Machine-learning estimates, not calculations

| crystal | symmetry | case | theory | remark | result |
|---|---|---|---|---|---|
| diamond-cubic Ge | - | substitutional C dopant complexed with Cu at an interstitial site (C_Ge–Cuᵢ) | ML-HSE06 hybrid DFT | - | pairing energy for Fermi energy at the conduction band edge (positive if bound) 0.03 eV |
| rhombohedral LaAlO3 | R-3c | Mg on Al's site next to Nb on Al's site | ML-HSE06 hybrid DFT | - | pairing energy for Mg_Al′ + Nb_Al•• ⇌ (Mg_Al–Nb_Al)• (positive if bound) 0.42 eV |
| c-BN | - | substitutional Y impurity at the B site complexed with a vacancy on the N sublattice (Y_B–V_N) | ML-predicted HSE06 hybrid DFT | shallow levels aren't counted | triple donor level (+2/+3) above Ev 0.77 eV |
| cubic O₃Sc₂ | Ia3̄ | O-on-Sc antisite complexed with a substitutional Se impurity at the O site (O_Sc–Se_O) | estimated HSE06 hybrid DFT | shallow levels aren't counted | transition level (+3/+5) above Ev 0.48 eV |